Estimated by a model fitted to DFT

* zinc-blende GaSb (space group F-43m), Si on Ga's site next to interstitial vanadium (V, which isn't a vacancy): ML-predicted HSE E_bind ((Si_Ga–vanadium_i)⁺¹ formed from Si_Ga⁺¹ + vanadium_i⁰, energy cost of separating the pair) 0.15 eV
* zinc-blende CdTe (space group F-43m), Cr–Ga defect pair (Cr_i–Ga_Cd): ML-HSE E_bind ((Ga_Cd–Cr_i)⁺³ formed from Ga_Cd⁺¹ + Cr_i⁺², energy cost of separating the pair) -0.53 eV